Learned estimates of DFT results for possibly hypothetical materials.

Q: What does ML-HSE06+SOC give for the interface of In$_{x}$Al$_{1-x}$Sb (x = 0.1875) with Al$_{0.8125}$Ga$_{0.1875}$As$_{0.4375}$Sb$_{0.5625}$ (substrate: InAs(001)) (remark: this method failed a lab check)?
A: The valence band offset E$_{v}$(In$_{0.1875}$Al$_{0.8125}$Sb) − E$_{v}$(Al$_{0.8125}$Ga$_{0.1875}$As$_{0.4375}$Sb$_{0.5625}$) is 0.2 eV.

Q: What does ML-r2SCAN and r2SCAN+rVV10 give for triclinic RhAsCl$_{2}$ in P$\bar{1}$, #2?
A: The electronic dielectric constant is 7.5.